Estimated by a model fitted to DFT

When a native oxygen interstitial complexed with lanthanum at the hafnium position (O(i)–La(Hf)) in monoclinic hafnium oxide (P2_1/c, no. 14) is calculated with ML-HSE06 hybrid DFT, the pair binding energy (positive means attraction) for (La(Hf)-O(i))^{+} formed from La(Hf)^{-} + O(i)^{2+} is 1.25 eV.
We ran surrogate HSE06 hybrid DFT on tungsten at the zirconium position complexed with gallium at the silicon position (WZr–GaSi) in zircon-type ZrSiO4 and found that its pair binding energy (positive means attraction) for neutral defects is 3.75 eV.
We ran surrogate HSE06 hybrid DFT on iodine at the oxygen position complexed with iodine at the oxygen position (IO–IO) in rutile titanium dioxide and found that its pair binding energy (positive means attraction) for (I(O)-I(O))^{4+} formed from I(O)^{+} + I(O)^{3+} is 0.11 eV.
When oxygen at the nitrogen position complexed with bromine at the nitrogen position (ON–BrN) in beta-silicon nitride (P6_3/m, no. 176) is calculated with ML-estimated HSE06 hybrid DFT, the pair binding energy (positive means attraction) for Fermi level at the conduction band minimum is 0.17 eV.
We ran estimated HSE06 hybrid DFT on a native oxygen interstitial complexed with the chromium interstitial (O(i)–Cr(i)) in bixbyite indium oxide and found that its pair binding energy (positive means attraction) for (Cr(i)-O(i))^{3+} formed from Cr(i)^{3+} + O(i)^{0} is 0.49 eV.
We ran surrogate HSE06 hybrid DFT on hafnium at the gallium position complexed with barium at the gallium position (HfGa–BaGa) in gallium nitride and found that its pair binding energy (positive means attraction) for Fermi level at the conduction band minimum is 0.59 eV.
When a substitutional zinc impurity complexed with a substitutional gold impurity (ZnSi–AuSi) in silicon is calculated with surrogate HSE06 hybrid DFT, the pair binding energy (positive means attraction) for neutral defects is 1.68 eV.
We ran ML-HSE06 hybrid DFT on Al on Si's site next to Li on Si's site in α-quartz SiO2 (P3221) and found that its pair binding energy (positive means attraction) for Fermi level at the conduction band minimum is -2.41 eV.
When the cobalt interstitial complexed with a substitutional sulfur impurity (Co(i)–S(C)) in cubic diamond (carbon) is calculated with ML-estimated HSE06 hybrid DFT, the pair binding energy (positive means attraction) for (S(C)-Co(i))^{2+} formed from S(C)^{+} + Co(i)^{+} is -0.87 eV.
When Cl on O's site next to Te on O's site in monoclinic ZrO2 (P21/c) is calculated with ML-HSE06 hybrid DFT, the pair binding energy (positive means attraction) for (Cl(O)-Te(O))^{3+} formed from Cl(O)^{+} + Te(O)^{2+} is 0.43 eV.
When the vanadium interstitial complexed with a zinc monovacancy in zinc-blende ZnS (F-43m, no. 216) is calculated with estimated HSE06 hybrid DFT, the pair binding energy (positive means attraction) for Fermi level in the middle of the gap is 2.62 eV.
When the nickel interstitial complexed with gallium at the silicon position (Ni(i)–Ga(Si)) in zinc-blende Si0.5Ge0.5 (ordered arrangement of the alloy atoms) is calculated with ML-HSE06 hybrid DFT, the pair binding energy (positive means attraction) for (Ga(Si)-Ni(i))^{0} formed from Ga(Si)^{-} + Ni(i)^{+} is 0.45 eV.
We ran estimated HSE06 hybrid DFT on silicon at the arsenic position complexed with selenium at the arsenic position (SiAs–SeAs) in gallium arsenide and found that its pair binding energy (positive means attraction) for Fermi level at the valence band maximum is 0.28 eV.
We ran ML-HSE06 hybrid DFT on sulfur at the phosphorus position complexed with carbon at the phosphorus position (SP–CP) in gallium phosphide and found that its pair binding energy (positive means attraction) for Fermi level at the valence band maximum is 0.38 eV.
We ran estimated HSE06 hybrid DFT on the hydrogen interstitial complexed with zinc at the silicon position (H(i)–Zn(Si)) in 4H-silicon carbide and found that its pair binding energy (positive means attraction) for (Zn(Si)-H(i))^{-} formed from Zn(Si)^{2-} + H(i)^{+} is 2.33 eV.
We ran ML-estimated HSE06 hybrid DFT on Ca on W's site next to Te on S's site in 2H-WS2 (P63/mmc) and found that its pair binding energy (positive means attraction) for (Ca(W)-Te(S))^{2-} formed from Ca(W)^{2-} + Te(S)^{0} is 0.01 eV.
We ran ML-HSE06 hybrid DFT on the sodium interstitial complexed with titanium at the zirconium position (Na(i)–Ti(Zr)) in ordered Hf0.5Zr0.5O2 (Pc, no. 7) (ordered arrangement of the alloy atoms) and found that its pair binding energy (positive means attraction) for (Ti(Zr)-Na(i))^{2+} formed from Ti(Zr)^{+} + Na(i)^{+} is 0.27 eV.
We ran ML-estimated HSE06 hybrid DFT on sulfur at the oxygen position complexed with phosphorus at the gallium position (SO–PGa) in beta-gallium oxide and found that its pair binding energy (positive means attraction) for (P(Ga)-S(O))^{2+} formed from P(Ga)^{2+} + S(O)^{0} is -0.07 eV.
We ran estimated HSE06 hybrid DFT on the chromium interstitial complexed with gallium at the phosphorus position (Cr(i)–Ga(P)) in indium phosphide and found that its pair binding energy (positive means attraction) for (Ga(P)-Cr(i))^{2+} formed from Ga(P)^{+} + Cr(i)^{+} is 0.77 eV.
When sodium at the aluminum position complexed with boron at the aluminum position (NaAl–BAl) in aluminum nitride is calculated with estimated HSE06 hybrid DFT, the pair binding energy (positive means attraction) for Fermi level in the middle of the gap is 0.38 eV.
When an oxygen-on-nitrogen antisite complexed with beryllium at the silicon position (ON–BeSi) in disilicon dinitride oxide (Cmc2_1, no. 36) is calculated with ML-HSE06 hybrid DFT, the pair binding energy (positive means attraction) for (Be(Si)-O(N))^{-} formed from Be(Si)^{2-} + O(N)^{+} is 3.12 eV.
We ran ML-predicted HSE06 hybrid DFT on Mg on Al's site next to Zn on Al's site in θ-Al2O3 (C2/m) and found that its pair binding energy (positive means attraction) for (Mg(Al)-Zn(Al))^{+} formed from Mg(Al)^{0} + Zn(Al)^{+} is 0.3 eV.
We ran ML-HSE06 hybrid DFT on a magnesium monovacancy complexed with potassium at the magnesium position (VMg–KMg) in magnesium oxide and found that its pair binding energy (positive means attraction) for (K(Mg)-V(Mg))^{3-} formed from K(Mg)^{-} + V(Mg)^{2-} is -0.21 eV.
When W on Cu's site next to a vacancy of Cu in Cu2O (Pn-3m) is calculated with surrogate HSE06 hybrid DFT, the pair binding energy (positive means attraction) for (W(Cu)-V(Cu))^{0} formed from W(Cu)^{+} + V(Cu)^{-} is 0.79 eV.